Estimates, from a fitted model

For each compound: ML-estimated Young's modulus E [gigapascals]; ML-estimated heat of formation [eV/at.]; ML-estimated highest phonon frequency [cm⁻¹]; ML-estimated Debye temperature [kelvins]
Hf0.96Zr0.04C0.97 | 440 -1.09 526 570
Ba0.5Sr0.5Si2 [Pnma] | 65 -0.46 464 320
V6Rh16P7 | 230 -0.73 426 320
ZrCo0.29B1.71 | 400 -0.92 737 710
Ti2Mo2C3N | 460 -0.77 750 740
Te3Ir2 | 100 -0.24 195 210
HfSi0.748N0.187 | 270 -1.06 533 400
HfRh5As3 | 180 -0.71 289 290
Ni0.8Cu0.2 | 200 -0.02 289 440
Ca0.954Al0.046O | 190 -3.31 400 650
FeSiCr2 | 370 -0.25 360 680
Hf0.99Nb0.01C0.97 | 450 -1.09 481 570
Hf0.25Zr0.75B2 | 521 -1.07 810 840
Nb4BC3 | 470 -0.76 710 720
CuEu | 38 -0.17 150 170
Zr5.096Si2.712Al0.1536I0.0384 | 210 -0.86 376 420
Sr3Mn0.1Te3.9 | 44 -1.65 169 180
CeCoGe5 | 130 -0.43 281 310
FeMn2 | 210 -0.04 305 440
Nb1.4Co1.6 | 250 -0.19 323 400
YHGa | 140 -0.74 834 410
HoAsSe | 120 -1.57 225 280
LaS14 | 19 -0.36 536 200
YHo2TaS7 | 100 -1.95 410 300